Machine-learning estimates, not calculations

Q: What does ML-predicted HSE06 give for the Cd_Zn-Sr_Ga complex in crystalline InGaZnO4, with Ga and Zn ordered in rows?
A: The binding energy (positive if they attract) (Fermi level at the conduction band's bottom) is -0.02 eV.

Q: What does ML-HSE06 give for Si on the Al site paired with a Na_i interstitial in wurtzite AlN?
A: The binding energy associated with Si_Al(-1) + Na_i(+1) → Si_Al–Na_i(0) is 1.47 eV.

Q: What does ML-predicted HSE06 give for a complex of Re substituting for Hf and interstitial N in monoclinic HfO2?
A: The pair binding energy (Re_Hf(0) + N_i(-3) → Re_Hf–N_i(-3)) is 0.58 eV.

Q: What does ML-predicted HSE06 give for substitutional Al on the B sublattice next to a Sr atom occupying a B site in h-BN (space group P63/mmc)?
A: The association energy for Al_B(-1) + Sr_B(-1) → Al_B–Sr_B(-2) is 0.28 eV.

Task: estimate the estimated HSE06 result for the 1NN complex of S occupying one F site with a single Cl interstitial in fluorite CaF2.
Answer: pair binding energy (S_F(+1) + Cl_i(0) → S_F–Cl_i(+1)) 1.88 eV

Task: estimate the estimated HSE06 result for a complex of B replacing a Si atom and an extra, interstitial Be atom in silicon.
Answer: complex binding energy, B_Si(-1) + Be_i(0) → B_Si–Be_i(-1) 0.22 eV

Q: What does ML-predicted HSE06 give for one La atom in an interstitial position as a nearest neighbour of Ti occupying one La site in rhombohedral LaAlO3 (space group R-3c)?
A: The pair binding energy (Ti_La(+1) + La_i(+3) → Ti_La–La_i(+4)) is 0.65 eV.

Q: What does ML-estimated HSE06 give for a nearest-neighbor pair of interstitial nickel and a Be_Zn substitution in zinc-blende ZnSe?
A: The pair binding energy for a Fermi level at the conduction band's bottom is 0.21 eV.

Task: estimate the estimated HSE06 result for Cu on Sr's site next to Mn on Sr's site in tetragonal SrTiO3.
Answer: energy lowering upon pairing, Cu_Sr(-1) + Mn_Sr(-1) → Cu_Sr–Mn_Sr(-2) 0.07 eV

Task: estimate the estimated HSE06 result for a complex of an extra, interstitial F atom and a Li interstitial in monoclinic ZrO2 (space group P21/c).
Answer: energy gain upon F_i(0) + Li_i(+1) → F_i–Li_i(+1) 0.43 eV

Task: estimate the ML-estimated HSE06 result for a vacancy of Ge next to interstitial Na in α-Ge.
Answer: association energy for v_Ge(-4) + Na_i(+1) → v_Ge–Na_i(-3) 1.51 eV

Task: estimate the estimated HSE06 result for F on Si's site next to interstitial Be in 4H-SiC (space group P63mc).
Answer: binding energy (positive if they attract) (F_Si(+1) + Be_i(0) → F_Si–Be_i(+1)) 3.54 eV

Task: estimate the estimated HSE06 result for B substituting for In paired with a Ga_P substitution in ZB InP.
Answer: neutral-state association energy 0.68 eV

Task: estimate the estimated HSE06 result for a Li atom occupying a Ga site next to a K atom at an interstitial site in wurtzite GaN.
Answer: association energy for Li_Ga(0) + K_i(+1) → Li_Ga–K_i(+1) 0.8 eV

Q: What does ML-estimated HSE06 give for the Be_Sn-Fe_i complex in tetragonal rutile SnO2?
A: The complex binding energy for total charge +2 is 2.92 eV.

Task: estimate the estimated HSE06 result for Sc replacing a Zr atom paired with a Fe_i interstitial in HfZrO4 (space group Pc) (an ordered alloy).
Answer: binding energy for all-neutral constituents 3.32 eV